Approximate values from a learned model for possibly hypothetical materials.

crystal, space group, system, theory, remark, result
Y2NiGa3, Cmmm, -, ML-DFT-r2SCAN, -, electronic density of states N(E_F) with SO coupling 0.50 per eV per atom
OsCoZnAl, F-43m, -, ML-DFT-r2SCAN, -, modulus of elasticity in tension 227 GPa
La6Mg5Sn, Cmmm, -, ML-DFT-r2SCAN, -, ρλ 27 ×10⁻¹⁶ Ω m²
"Pm-3m HfIr3(111) on Fm-3m CaF2(111), fit 2", -, -, ML-r2SCAN+rVV10, -, shortest interfacial contact distance 2.2 Å
Be3GeSiOBr4, Imm2, -, ML-DFT-HSE06, -, predicted E_g^SOC 2.1 eV
YSc4Zn5Cu4Ni6, I4/mmm, -, ML-DFT-r2SCAN, -, "ħω_p (intraband, unscreened) 4.0 eV"
amorphous Fe41Co29Ta7B23 (at.%), -, -, ML-DFT-r2SCAN, a learned potential made the glass, average bond length 2.46 Å
YIr3Ga2, P6/mmm, -, ML-DFT-r2SCAN, -, reflectance at 550 nm 58 %
Y5Co2In2, P-1, -, ML-DFT-r2SCAN, -, Fermi-level density of states 0.62 per eV per atom
BiSnNbO6, Cmm2, -, ML-r2SCAN+U shifted to the HSE06 gap, -, refractive index at 589 nm 2.3
Zn6TeSeS4, Cc, at 300 K, ML-r2SCAN+rVV10, -, % of heat-carrying phonon scattering from 4ph processes 13
CVMo4, P4/mmm, -, ML-DFT-r2SCAN, -, C13 174 GPa